Surrogate-model predictions for known or invented materials:

formula  theory  remark  n-type barrier height [eV]
Zr5Pb3 on β-Ga2O3(010)  ML-r2SCAN with HSE06 band edges  this method failed a lab check  0.06
HfW2/GaN (000-1) metal-semiconductor junction  ML-r2SCAN with HSE06 band edges  this method failed a lab check  0.52
NbH2/Ge (111) metal-semiconductor junction  ML-r2SCAN with HSE06 band edges  this method failed a lab check  0.59
Pd3Pb/SiGe (110) metal-semiconductor junction  ML-r2SCAN with HSE06 band edges  this method failed a lab check  0.75
La3In/ZnS (110) metal-semiconductor junction  ML-r2SCAN with HSE06 band edges  this method failed a lab check  0.78
PtBi2/H-terminated diamond (111) metal-semiconductor junction  ML-r2SCAN with HSE06 band edges  this method failed a lab check  4.77
AuCu3/GaP (001) metal-semiconductor junction  ML-r2SCAN with HSE06 band edges  this method failed a lab check  1.29
NiSi2/SiGe (001) metal-semiconductor junction  ML-r2SCAN with HSE06 band edges  this method failed a lab check  0.65